Estimated by a model fitted to DFT

Q: What does ML-r2SCAN+rVV10 give for TiN (001) on top of W5Si3 (101) (remark: this method has passed no lab check, and failed one on pairs that react)?
A: The work of interfacial separation per unit area is 2.85 J/m2.

Q: What does ML-r2SCAN+rVV10 give for an YRh2 (110)/Sr2B2O5 (001) stack (remark: this method failed a lab check: work of separation)?
A: The interface separation energy is 1.51 J/m2.

Task: estimate the ML-r2SCAN+rVV10 result for R-3m RbNdS2(10-11) on F-43m GaN(110).
Answer: interface separation energy 0.53 J/m2

Task: estimate the ML-r2SCAN+rVV10 result for a ZrTe3 (10-1)/LaPt2 (110) stack.
Answer: interface separation energy 1.7 J/m2